Values estimated by a neural network (not first-principles results)

compound & space group & functional & CBM effective mass [m_e] \\
\hline
C10H6CrO5 & P-1, no. 2 & ML-r2SCAN+rVV10 & 11.1 \\
Tutton salt Tl2Mn(SeO4)2·6H2O & - & ML-r2SCAN+U & 0.82 \\
Rb3La2CeS6 & C2/m, no. 12 & ML-r2SCAN+rVV10 & 1.36 \\
Ba2Ca2MnTe2Se2S & I-4, no. 82 & ML-r2SCAN+rVV10 & 0.66 \\
BaSr2Ti2GeO9 & P4/mmm, no. 123 & ML-r2SCAN meta-GGA & 0.66 \\
ZrV2O6 & Pnma, no. 62 & ML-r2SCAN meta-GGA & 4.0 \\
Fr3K2Fe2MoF14 & P-1, no. 2 & ML-r2SCAN+U & 24.1 \\
NH4HF2 & Pmna, no. 53 & ML-r2SCAN+rVV10 & 0.60 \\
YAgS2 & P212121 & ML-r2SCAN+rVV10 & 0.99 \\
Zn2SnPa2O8 & C2/c, no. 15 & ML-r2SCAN meta-GGA & 13.4 \\
LaBiSe3 & Pnma, no. 62 & ML-r2SCAN+rVV10 & 0.60 \\
Tl2PtMo3O12 & R-3m & ML-r2SCAN meta-GGA & 1.92 \\
HgGa2Si6S2 & Cmmm, no. 65 & ML-r2SCAN+rVV10 & 0.34 \\
BaHgSiS4 & Ama2, no. 40 & ML-r2SCAN+rVV10 & 0.53 \\
HfZrOs4Si2 & P4/mmm, no. 123 & ML-r2SCAN meta-GGA & 0.66 \\
ScTaCo2Sb2 & Pmn2_1, no. 31 & ML-HSE06 with spin-orbit coupling where it matters & 1.36 \\
PbY2Si2S8 & Cc, no. 9 & ML-r2SCAN meta-GGA & 1.98 \\
W3CrO8 & P6_3mc, no. 186 & ML-r2SCAN+U & 4.0 \\
Ca3Y2Sb4 & P4_1, no. 76 & ML-r2SCAN meta-GGA & 0.64 \\
Sr2Ca4Pt3O12 & P-43m & ML-r2SCAN meta-GGA & 1.24 \\
KNp(SeO4)2·H2O & P2_1/c, no. 14 & ML-r2SCAN meta-GGA & 26.3 \\
RbCo(CN)2Br & I4/mmm, no. 139 & ML-r2SCAN meta-GGA & 9.0 \\
Ca5AgCl12 & C2/m, no. 12 & ML-r2SCAN+rVV10 & 14.2 \\
FrReO4 & I4_1/a, no. 88 & ML-r2SCAN meta-GGA & 2.8 \\